ML estimates for materials that may not exist (not calculations):

Formula	Space group	Case	Theory	Remark	Result
Cr2Ti2TaLuB12	P6/mmm, hexagonal	-	ML-DFT-r2SCAN	-	v$_{l}$ 8.73 km s⁻¹
K$_{2}$Rb$_{3}$NpO$_{6}$	C2/m, no. 12	-	ML-r2SCAN+SOC	-	spin-splitting strength α in the conduction band 0.0000 eV Å
CaSc$_{3}$Po$_{4}$	P4/mmm, no. 123	-	ML-DFT-r2SCAN	-	energy of the lowest plasmon mode 14.9 eV
RhIrSb$_{2}$S$_{2}$	P2$_{1}$, no. 4	Zn$_\text{S}$, under the most favorable growth conditions for the defect	ML-r2SCAN+rVV10 with HSE06 band edges	further charges may be stable	E$_{form}$ at the VBM (q = -1) 3.36 eV